Estimates, from a fitted model

For each compound: ML-estimated Debye characteristic temperature [K]; ML-estimated bulk modulus [gigapascals]; ML-estimated modulus of rigidity [GPa]; ML-estimated atomic volume [Å³ per atom]
KCa3Br7 = 165 17.5 8 33.2
Sb4Cr2O = 245 82 38 20.6
Y₂V₇Pt = 277 117 34 17.21
GdC₂Co₃ = 458 191 90 11.49
hexagonal Zr₀.₈Hf₀.₂ (P6₃/mmc) = 251 94 39 23.0
P₀.₉Ti₀.₁ = 437 56 44 17.50
La₂W₃Si₅ = 350 143 80 18.29
BaAl2Ag2 = 227 54 25 23.7
Ca₃Ta₂O₈ = 428 114 61 13.11
Ba2CO4 = 255 60 20 16.66
YNbTa = 185 102 29 22.1
Tm3Re7 = 245 222 69 17.92
TaNi₃As₆P = 374 142 73 15.64
YV₆In₆ = 352 113 65 18.41
Sr2CuTe0.18W0.82O6 = 367 138 57 12.41
V₀.₂₈Nb₀.₇₂ = 286 162 38 17.02
Ce₀.₉₆Bi₀.₀₄Co₁.₈₃As₂ = 312 92 60 16.82
Mn₃AlRh = 425 119 76 13.90
tetragonal Yb₂Al₃Si₄ (P4₁2₁2) = 382 77 44 19.47
LaPdGe₃ = 278 95 41 20.0
ZrB₀.₀₇₉As₁.₅₀₁Se₀.₃₉ = 345 117 60 19.24
GeB2 (P6/mmm) = 664 150 100 10.67
La₃As₁₁ = 258 59 32 24.0
Ba₀.₈₅Y₀.₁₅Co₁.₈₆As₂ = 301 71 43 19.65